| compound | method | valence band lineup (film measured from the substrate) [eV] |
|---|---|---|
| monoclinic gallium oxide (100) with a monoclinic nickel tungstate (120) overlayer, lattice match 2 | ML-r2SCAN+rVV10 with HSE06 band edges | 0.74 |